* CaPr3Co2O8 in Cm: ML-r2SCAN+U (remark: 4f levels left out) estimated bandgap 0.30 eV
* Sc₆CS₂ in P2₁/c, (100) slab: ML-r²SCAN E_vac − E_F 3.09 eV